Machine-learning estimates, not calculations

## β-Ga2O3, nearest-neighbor pair of interstitial C and substitutional Li on the Ga sublattice
ML-predicted HSE06 results
binding energy of the pair in charge state 0: 2.9 eV

## wurtzite GaN (P63mc), Sr_Ga-K_i complex
surrogate HSE06 results
binding energy (positive if they attract) (between neutral defects): 3.21 eV

## low quartz (SiO2), vanadium interstitial defect paired with zinc on the silicon site
ML-HSE06 hybrid DFT results
binding energy (positive if they attract) (Zn_Si(0) + vanadium_i(+2) → Zn_Si–vanadium_i(+2)): 2.59 eV

## monoclinic HfO2 (P21/c), complex of P replacing a Hf atom and an O vacancy
estimated HSE06 results
binding energy (positive if they attract) (Fermi level at the host's own trapped hole's level): 0.63 eV

## argutite (GeO2), nearest-neighbour pair of the Br_O substitutional defect and substitutional Ga on the Ge site
ML-HSE06 results
binding energy (attraction positive) for Br_O(+1) + Ga_Ge(0) → Br_O–Ga_Ge(+1): 0.95 eV

## zinc-blende GaAs, As on Ga's site next to a vacancy of As
estimated HSE06 results
binding energy at E_F = mid-gap: 1.49 eV

## bixbyite Sc2O3, Cl on the O sublattice and interstitial Cu side by side
ML-HSE06 results
neutral complex dissociation energy: 1.19 eV

## InGaZnO4 (P2/m), Te_O substitutional defect and Sn substituting for In on neighbouring sites, an ordered alloy
ML-HSE06 results
complex binding energy for total charge +5: -1.42 eV

## 2H-WSe2, substitutional Zn on the W site and Mn substituting for W side by side
ML-predicted HSE06 results
complex binding energy with E_F at the valence band's top: 0.36 eV

## germanium, F_i-Li_i pair
ML-estimated HSE06 results
binding energy (attraction positive) for F_i(-1) + Li_i(+1) → F_i–Li_i(0): 0.55 eV

## C (Fd-3m), nearest-neighbor pair of interstitial Ni and Sc substituting for C
estimated HSE06 results
binding energy associated with Sc_C(-1) + Ni_i(0) → Sc_C–Ni_i(-1): 1.26 eV

## SiGe, ordered as zinc blende (the real alloy is random), first-neighbour pair formed by H substituting for Ge and Bi substituting for Si
estimated HSE06 results
binding energy of the -2 complex: 1.45 eV

## cubic BN, complex of Be substituting for B and a Cl interstitial
ML-HSE06 results
complex binding energy, Be_B(-1) + Cl_i(-1) → Be_B–Cl_i(-2): 0.09 eV

## zinc-blende InP, Se occupying one P site as a nearest neighbour of the Al_In substitutional defect
estimated HSE06 results
binding energy (positive if they attract) (Al_In(0) + Se_P(+1) → Al_In–Se_P(+1)): -0.05 eV

## In0.5Ga0.5As, with In and Ga in alternate (001) planes (the real alloy is mostly random), Cd on the In sublattice in the first coordination shell of a single N atom replacing As
ML-predicted HSE06 results
binding energy of the neutral pair: 0.16 eV

## 4H-SiC, Li_i interstitial beside S on the Si site
surrogate HSE06 results
binding energy in the neutral charge state: 1.23 eV

## Hf0.5Zr0.5O2 in hafnia's polar orthorhombic form, with Hf and Zr in alternate (001) planes, complex of an Al atom occupying a Zr site and a Be atom at an interstitial site
ML-estimated HSE06 results
association energy for Al_Zr(-1) + Be_i(0) → Al_Zr–Be_i(-1): 0.55 eV

## bixbyite In2O3 (Ia-3), C on O's site next to interstitial vanadium (V, which isn't a vacancy)
estimated HSE06 results
binding energy of the complex (C_O (q = +4) + vanadium_i (q = +3) → (C_O-vanadium_i) (q = +7), positive = bound): -3.16 eV

## monoclinic ZrO2, nearest-neighbour configuration of an extra Li atom between lattice sites and the H interstitial
estimated HSE06 results
Fermi-level-dependent binding energy at the conduction band's bottom: 0.29 eV

## α-Al2O3, 1NN complex of an interstitial Cu atom with an extra Cu atom between lattice sites
surrogate HSE06 results
binding energy for E_F pinned at mid-gap: 0.05 eV

## litharge-type SnO, molybdenum replacing a tin atom paired with sodium replacing a tin atom
estimated HSE06 results
binding energy for Mo_Sn(+2) + Na_Sn(-1) → Mo_Sn–Na_Sn(+1): 0.56 eV

## orthorhombic Si2N2O, nearest-neighbour configuration of interstitial Ni and the Co_i defect
ML-estimated HSE06 results
pair binding energy at total charge 0: 0.71 eV

## zircon, ZrSiO4, complex of a Cu atom occupying a Zr site and Sr on the Zr site
ML-estimated HSE06 results
defect-pair binding energy for Cu_Zr(-2) + Sr_Zr(-2) → Cu_Zr–Sr_Zr(-4): -0.66 eV

## zinc-blende ZnSe (F-43m), substitutional potassium on the zinc sublattice next to a Li_i interstitial
ML-HSE06 results
binding energy when E_F lies at mid-gap: 0.61 eV

## wurtzite AlN (P63mc), Zn substituting for Al next to a Zr atom occupying an Al site
ML-estimated HSE06 results
binding energy of the pair in charge state +1: 0.16 eV

## zinc-blende ZnTe, F-on-Te substitution and the Ni interstitial on neighbouring sites
estimated HSE06 results
stabilization energy of the pair in F_Te(+1) + Ni_i(+1) → F_Te–Ni_i(+2): -0.03 eV

## cuprite Cu2O, Ca replacing a Cu atom paired with Sn substituting for Cu
estimated HSE06 results
binding energy of the 0 complex: 0.8 eV

## wurtzite ZnO (P63mc), C at a site normally held by Zn and one N atom in place of a host O atom on neighbouring sites
ML-predicted HSE06 results
binding energy for E_F pinned at mid-gap: 2.44 eV

## tungstenite (WS2) (P63/mmc), O_i defect with an interstitial S atom as its nearest neighbour
ML-estimated HSE06 results
neutral-state association energy: 0.54 eV

## 2H-MoS2 (P63/mmc), nearest-neighbor pair of zirconium on the molybdenum site and a silicon atom occupying a molybdenum site
ML-predicted HSE06 results
energy gain upon Si_Mo(0) + Zr_Mo(-2) → Si_Mo–Zr_Mo(-2): 0.26 eV

## rhombohedral LaAlO3, substitutional P on the O site next to the F-on-O substitution
ML-estimated HSE06 results
Fermi-level-dependent binding energy at mid-gap: 0.38 eV

## diamond cubic Si, extra H atom between lattice sites immediately neighbouring one K atom in an interstitial position
ML-estimated HSE06 results
binding energy (Fermi level at the conduction band's bottom): 0.97 eV